Machine-learning estimates, not calculations

| crystal | space group | case | functional | migration barrier [eV] |
|---|---|---|---|---|
| 4H-silicon carbide | P6₃mc | interstitial vanadium diffusion, +2 charge state | ML-predicted DFT-r2SCAN | 2.98 |